Surrogate-model predictions

ML-predicted r2SCAN gives Pd_i in charge state +3 in rhombohedral LaAlO3 a migration energy of 2.38 eV.

estimated HSE06 gives diffusing Cr interstitials [0] in ZnSe (F-43m) (zinc-blende) an energy barrier for diffusion (excluding formation) of 0.55 eV.

ML-predicted HSE06 predicts that Co(i) with charge +3 in orthorhombic Si2N2O has a kinetic barrier to long-range diffusion of 0.64 eV.

ML-HSE06 gives Zr(i) in the +1 charge state in Si (diamond-cubic) a migration barrier of 2.42 eV.

estimated r2SCAN predicts that In on the C site paired with a C vacancy in the +1 charge state in 4H-SiC has an energy barrier for diffusion (excluding formation) of 6.48 eV.

ML-predicted r2SCAN predicts that the Cr interstitial in charge state +2 in YOF (R-3m) (rhombohedral) has a migration enthalpy of 1.73 eV.

ML-estimated HSE06 gives Ta migration by the interstitial mechanism in GaAs (F-43m) (zinc-blende, charge +5) a diffusion barrier of 2.5 eV.

surrogate HSE06 gives substitutional Be on the Sn sublattice diffusing with a Sn vacancy in the -6 charge state in SnO2 (rutile) a migration enthalpy of 1.79 eV.

estimated r2SCAN predicts that Zn-site Ti with an adjacent Zn vacancy with charge 0 in zinc-blende ZnS has a long-range migration barrier of 1.5 eV.

ML-predicted HSE06 predicts that S in interstitial configuration with charge +2 in WSe2 (P63/mmc) (bulk 2H) has a long-range migration barrier of 1.14 eV.

ML-predicted HSE06 gives interstitial Sr carrying total charge +2 in BeO (wurtzite) a hopping barrier for long-range diffusion of 1.49 eV.

surrogate r2SCAN gives interstitial Fe in the 0 charge state in Al2O3 (θ-phase) a diffusion barrier of 0.19 eV.